GaGeNa4O7RbSr (space group Cmm2) by ML-r²SCAN+SOC -> valence spin splitting coefficient α 0.0586 eV Å
Cl6In2ScTl (space group R-3) by ML-r²SCAN+SOC -> valence spin splitting coefficient α 0.0000 eV Å
CaLaOP (space group R-3m) by ML-r²SCAN+SOC -> valence spin splitting coefficient α 0.0000 eV Å
Cs2O2 (space group Immm) by ML-r²SCAN+SOC -> valence spin splitting coefficient α 0.0000 eV Å
Ba3HfN6Zr2 (space group C2/m) by ML-r²SCAN+SOC -> valence spin splitting coefficient α 0.0000 eV Å
Sr5CaS6 (space group C2/m) by ML-r²SCAN+SOC -> valence spin splitting coefficient α 0.0000 eV Å
Cl6GaRb2Y (space group R-3) by ML-r²SCAN+SOC -> valence spin splitting coefficient α 0.0000 eV Å
F12Mg4Pt (space group P21212) by ML-r²SCAN+SOC -> valence spin splitting coefficient α 0.0740 eV Å